ML-HSE06+SOC predicts that In0.1875Ga0.8125As0.625Sb0.375/Al0.125Ga0.875Sb on Al0.0625Ga0.9375Sb(001) (remark: this method failed a lab check) has an Ec(Al0.125Ga0.875Sb) - Ec(In0.1875Ga0.8125As0.625Sb0.375) of 0.67 eV.

ML-HSE06+SOC predicts that In0.5Ga0.5As/Al0.625Ga0.375P0.5Sb0.5 on GaAs(001) (remark: this method failed a lab check) has an Ec(Al0.625Ga0.375P0.5Sb0.5) - Ec(In0.5Ga0.5As) of 0.49 eV.

ML-HSE06+SOC gives the interface of Si0.375Ge0.625 with In0.1875Ga0.8125As0.6875Sb0.3125 grown on InP(001) (remark: this method failed a lab check) an Ec(In0.1875Ga0.8125As0.6875Sb0.3125) - Ec(Si0.375Ge0.625) of 0.10 eV.

ML-HSE06+SOC gives the interface of In0.5625Al0.4375As0.3125Sb0.6875 with In0.6875Al0.0625Ga0.25As0.75Sb0.25 grown on GaSb(001) (remark: this method failed a lab check) an Ec(In0.6875Al0.0625Ga0.25As0.75Sb0.25) - Ec(In0.5625Al0.4375As0.3125Sb0.6875) of -0.75 eV.